Surrogate-model predictions

surrogate HSE06 run on 3C-CSi, Be_{Si}-Sb_{C} (remark: shallow levels aren't counted) finished: charge-state transition level (0/-) referenced to the VBM = 0.94 eV
ML-predicted HSE06 run on monoclinic O2Zr (P21/c), Sr_{Zr}-Mn_{i} (remark: shallow levels aren't counted) finished: charge-state transition level (4+/2+) referenced to the VBM = 0.35 eV